Estimates from a network trained on simulations.

When SrY₄Rh₅ (P4/mmm) is calculated with ML-r²SCAN, the plasmonic figure of merit −ε′/ε″ at 633 nm is 0.53. We ran ML-r²SCAN on LaScIrAl (F4̄3m) and found that its plasmonic figure of merit −ε′/ε″ at 633 nm is 0.06. We ran ML-r²SCAN on MgIn₆CuSn (P4̄m2) and found that its plasmonic figure of merit −ε′/ε″ at 633 nm is 1.70. When BaInGa₄ (F4̄3m) is calculated with ML-r²SCAN, the plasmonic figure of merit −ε′/ε″ at 633 nm is 0.98. When Ca₄Pd₃Ga (P4/mmm) is calculated with ML-r²SCAN, the plasmonic figure of merit −ε′/ε″ at 633 nm is 1.43. We ran ML-r²SCAN on Sc₅NbN₆ (C2/m) and found that its plasmonic figure of merit −ε′/ε″ at 633 nm is 0.00. We ran ML-r²SCAN on La2ZrZn6 (P6/mmm) and found that its plasmonic figure of merit −ε′/ε″ at 633 nm is 0.24. We ran ML-r²SCAN on SrRhAl₄ (Cmcm) and found that its plasmonic figure of merit −ε′/ε″ at 633 nm is 0.52. We ran ML-r²SCAN on ThNb₁₄In (P4/mmm) and found that its plasmonic figure of merit −ε′/ε″ at 633 nm is 0.46. We ran ML-r²SCAN on PdGa₅ (P4/mmm) and found that its plasmonic figure of merit −ε′/ε″ at 633 nm is 0.69. We ran ML-r²SCAN on YAuAl₂ (Cmcm) and found that its plasmonic figure of merit −ε′/ε″ at 633 nm is 0.02. When Al₄Ga₂Fe₅Cu₅ (R3̄m) is calculated with ML-r²SCAN, the plasmonic figure of merit −ε′/ε″ at 633 nm is 0.20. We ran ML-r2SCAN+rVV10 on Ge₅Bi₅Se₄S₆ (P6̄m2) and found that its plasmonic figure of merit −ε′/ε″ at 633 nm is 0.02. When Cr₃TiBi₄ (P2/m) is calculated with ML-r²SCAN, the plasmonic figure of merit −ε′/ε″ at 633 nm is 0.04. We ran ML-r²SCAN on FeMg₆Ga (P6₃mc) and found that its plasmonic figure of merit −ε′/ε″ at 633 nm is 0.38. When La₁₃MnIn₁₅Ga₄ (P4̄2m) is calculated with ML-r²SCAN, the plasmonic figure of merit −ε′/ε″ at 633 nm is 0.10.